Surrogate-model predictions for real and hypothetical materials (not calculations):

Crystal  Symmetry  System  Theory  Result
orthorhombic ScFeSi  Pnma  (101) surface plane  ML-r2SCAN meta-GGA  r²SCAN adsorption energy of N -1.99 eV
orthorhombic SrHfO3  Pnma  (101) surface plane  ML-r2SCAN meta-GGA  r²SCAN adsorption energy of H 0.80 eV
orthorhombic In3Ni  Pmmm  (110) surface plane  ML-r2SCAN meta-GGA  r²SCAN adsorption energy of H -0.12 eV
ZrSi2  P6/mmm  (11-22) surface  ML-RPBE  adsorption energy of atomic carbon at the GGA-RPBE level 2.35 eV
Sc19Ti13N32  R32  (10-14) surface  an ML model of the study of adsorption in HSE06+D4 (starting from r2SCAN's structures)  HSE06+D4 adsorption energy of sulfur -1.44 eV
Mn3Sn3As5Se18  Cmcm  (010) surface  ML-RPBE  RPBE Ead(CO) -0.09 eV
monoclinic SnV10Ag7  C2/m  (100) surface plane  ML-RPBE  adsorption energy of atomic oxygen at the GGA-RPBE level 1.23 eV
cubic LuZn  Pm-3m  (111) surface plane  ML-RPBE  adsorption energy of atomic nitrogen at the GGA-RPBE level -1.74 eV
tetragonal FeAg4  I4/m  (121) surface plane  ML-r2SCAN meta-GGA  r²SCAN adsorption energy of S -1.50 eV
monoclinic Sr3RhC4  C2/m  (001) surface plane  ML-r2SCAN meta-GGA  r²SCAN adsorption energy of C 3.33 eV
Ti2SiC MAX phase  -  (10-10) surface plane  an ML model of the study of adsorption in HSE06 (starting from r2SCAN+rVV10's structures)  E_ads(S) from HSE06 -2.00 eV
hexagonal Cu2PbC  P6_3/mmc  (0001) surface plane  ML-RPBE  adsorption energy of atomic carbon at the GGA-RPBE level 4.13 eV
tetragonal Pd7InS2  I4/mmm  (114) surface plane  ML-r2SCAN meta-GGA  r²SCAN adsorption energy of O 1.26 eV
orthorhombic YbCo2Ga3  Cmcm  (100) surface plane  an ML model of the study of adsorption in HSE06 (starting from r2SCAN's structures)  E_ads(H) from HSE06 -0.71 eV
orthorhombic YRhGaSb3  Cmce  (041) surface plane  ML-BEEF-vdW, on RPBE's structures  adsorption energy ΔE_H calculated with the BEEF-vdW functional -0.04 eV
hexagonal Zr2CAs  P6_3/mmc  (11-21) surface plane  an ML model of the study of adsorption in HSE06 (starting from r2SCAN's structures)  E_ads(H) from HSE06 -1.05 eV
orthorhombic BaY2Te4  Cmcm  (130) surface plane  an ML model of the study of adsorption in HSE06 (starting from r2SCAN's structures)  energy of adsorption of CO from the Heyd–Scuseria–Ernzerhof (HSE06) functional -0.50 eV
monoclinic HfPd2Zn2  C2/c  (110) surface plane  ML-r2SCAN meta-GGA  r²SCAN adsorption energy of S -2.18 eV
rhombohedral Nb4Au4C3  R-3m  (0001) surface plane  ML-RPBE  adsorption energy of atomic sulfur at the GGA-RPBE level 0.32 eV
orthorhombic CaMg3Ge2  Pnma  (210) surface plane  an ML model of the study of adsorption in HSE06+D4 (starting from r2SCAN's structures)  HSE06+D4 adsorption energy of chlorine -2.36 eV
monoclinic Sr3AlN3  P2_1/c  (100) surface plane  an ML model of the study of adsorption in HSE06+D4 (starting from r2SCAN+rVV10's structures)  HSE06+D4 adsorption energy of oxygen 0.21 eV
cubic AgNi2S4  Fd-3m  (110) surface plane  an ML model of the study of adsorption in HSE06 (starting from r2SCAN's structures)  energy of adsorption of OH from the Heyd–Scuseria–Ernzerhof (HSE06) functional 0.56 eV
monoclinic Sr2ErRuO6  P2_1/c  (110) surface plane  an ML model of the study of adsorption in HSE06+D4 (starting from r2SCAN's structures)  HSE06+D4 adsorption energy of hydrogen -1.52 eV
hexagonal Gd3NiAlO7  P6_3  (11-20) surface plane  ML-r2SCAN meta-GGA  r²SCAN adsorption energy of C 4.48 eV
tetragonal HfVAs  I4/mmm  (112) surface plane  an ML model of the study of adsorption in HSE06 (starting from r2SCAN's structures)  E_ads(H) from HSE06 -1.42 eV
cubic Sc3Ru  Fm-3m  (110) surface plane  ML-r2SCAN meta-GGA  r²SCAN adsorption energy of F -3.15 eV
AgGeSbSe  R3m  (0001) surface  ML-RPBE  adsorption energy of atomic nitrogen at the GGA-RPBE level 2.06 eV
monoclinic Nb4BN  P2/m  (001) surface plane  ML-RPBE  adsorption energy of atomic hydrogen at the GGA-RPBE level -0.92 eV
SrY2Sc2Si2S  Pmm2  (100) surface  an ML model of the study of adsorption in HSE06 (starting from r2SCAN's structures)  E_ads(H) from HSE06 -1.12 eV
monoclinic Mg4Nb6Ti6Ag2As9  C2/m  (101) surface plane  an ML model of the study of adsorption in HSE06 (starting from r2SCAN's structures)  E_ads(O) from HSE06 -2.45 eV
GaP  P63mc  (10-10) surface  ML-RPBE  adsorption energy of atomic hydrogen at the GGA-RPBE level 0.40 eV
Lu3Ag4Pb4  Immm  (103) surface  ML-RPBE  adsorption energy of atomic hydrogen at the GGA-RPBE level -0.11 eV